Surrogate-model predictions

{"formula": "Bi₂TeO₅ (100)/AgCl (100) interface", "xc": "ML-predicted r2SCAN+rVV10", "work of separation [J/m2]": 0.5}
{"formula": "Ir₂P (110)/MoN (101̄1) interface", "xc": "ML-predicted r2SCAN+rVV10", "work of separation [J/m2]": 3.3}
{"formula": "Nb₆C₅ (021)/NbSe₂ (0001) interface", "xc": "ML-predicted r2SCAN+rVV10", "work of separation [J/m2]": 1.6}
{"formula": "R32 Ni3Se2(01-12) on C2/m Ni3Sn4(001)", "xc": "ML-predicted r2SCAN+rVV10", "work of separation [J/m2]": 1.3}
{"formula": "Ti (101̄1)/NiMnSb (110) interface", "xc": "ML-predicted r2SCAN+rVV10", "work of separation [J/m2]": 3.6}
{"formula": "Mo₂N (100)/MoP₂ (111) interface", "xc": "ML-predicted r2SCAN+rVV10", "work of separation [J/m2]": 3.1}
{"formula": "Zr₃Te (100)/Ta₂B (001) interface", "xc": "ML-predicted r2SCAN+rVV10", "work of separation [J/m2]": 3.5}
{"formula": "TaNi₃ (001)/ε-GaSe (0001) interface", "xc": "ML-predicted r2SCAN+rVV10", "remark": "this method failed a lab check: work of separation", "work of separation [J/m2]": 1}